Estimates, from a fitted model

# ML-estimated highest Γ-point phonon frequency [wavenumbers]; ML-estimated volume modulus [GPa]; ML-estimated Vickers hardness H_V [GPa]; ML-estimated heat of formation [eV/atom]
AlLiC = 621, 120, 12.7, -0.37
V0.2Cr1.806Zn0.982Al0.004O4 = 697, 200, 12.5, -2.3
MgH2C = 2942, 40, 3.40, -0.20
Mg2.8Cu0.2TeO6 = 799, 140, 9.7, -2.4
Lu2Sm3Sb3O15 = 774, 160, 8.3, -3.0
Cr2CaH2Se6 = 1139, 37, 2.51, -0.73
Sn2CuBi = 160, 59, 1.61, -0.05
YbBi3O6 = 655, 74, 4.68, -1.9
RhPSe4 = 487, 33, 2.37, -0.35
Hg0.46Cd0.54S = 311, 56, 1.01, -0.50
CrO7RuW = 918, 150, 8.9, -1.8
Ir2ScCs3Br12 = 263, 14, 0.98, -1.3
Na2PF7 = 880, 25, 1.20, -3.0
AgBa2Ge3 = 223, 48, 2.95, -0.60
Gd0.1Y0.9B5.7 = 1296, 170, 22.4, -0.46
Pd3YSe4 = 235, 100, 2.90, -0.9